Task: estimate the ML-r2SCAN result for BaRu(BO3)2 (space group R-3).
Answer: Poisson ratio 0.34

Q: What does ML-r²SCAN+rVV10 give for Ba3ZnN (space group Pm-3m)?
A: The Poisson ratio is 0.27.